Estimates from a network trained on simulations for real and hypothetical materials (not calculations):

When the (001) YCuMg30O32 surface (space group P4/mmm) (from the bulk band edges) is calculated with ML-r²SCAN, the E_vac − E_VBM is 2.49 eV.